Values estimated by a neural network (not simulated directly):

With ML-DFT (r2SCAN), we obtain for the Ca–Ga antisite pair in CaGa4 (I4/mmm) (charge: 0) a close anti-site pair energy of 2.56 eV.
Calculations on the Cu–Ga antisite pair in CuGaCr4Se8 (F-43m) (charge: 0) with ML-DFT (r2SCAN) yield a close anti-site pair energy of 0.69 eV.
Calculations on Co and Pd on each other's sites in Co3PdSi4 (P21/m) (charge: 0) with ML-DFT (r2SCAN) yield a close anti-site pair energy of -0.02 eV.
With ML-DFT (r2SCAN), we obtain for the Bi–Te antisite pair in Bi4GeTe7 (P-3m1) (charge: 0) a close anti-site pair energy of 0.58 eV.
Calculations on the Ba–Rb antisite pair in Ba6Rb5N (R-3c) (charge: 0) with ML-DFT (r2SCAN) yield a close anti-site pair energy of 0.06 eV.
Calculations on As and Si on each other's sites in Cd6Si17Sb3As16 (P2/m) (charge: 0) with ML-DFT (r2SCAN) yield a close anti-site pair energy of 0.46 eV.
With ML-DFT (r2SCAN), we obtain for Ba and Sn on each other's sites in Ba6Sn2Mg (C2/m) (charge: 0) a close anti-site pair energy of 1.84 eV.
Calculations on the Mn–Sn antisite pair in Rh2MnSn (Fm-3m) (charge: 0) with ML-DFT (r2SCAN) yield a close anti-site pair energy of 1.21 eV.
With ML-DFT (r2SCAN), we obtain for the Ca–Hf antisite pair in Ca2Hf7O16 (R-3) (charge: 0) a close anti-site pair energy of 1.64 eV.
With ML-DFT (r2SCAN), we obtain for the La–Ag antisite pair in La6Ag2CN (P21/c) (charge: 0) a close anti-site pair energy of 2.10 eV.
With ML-DFT (r2SCAN), we obtain for the Cu–Ni antisite pair in AlZn9Cu13Ni7Pd7 (P-3m1) (charge: 0) a close anti-site pair energy of -0.17 eV.
With ML-DFT (r2SCAN), we obtain for the Cu–Ge antisite pair in CuGe (Pm-3m) (charge: 0) a close anti-site pair energy of 0.49 eV.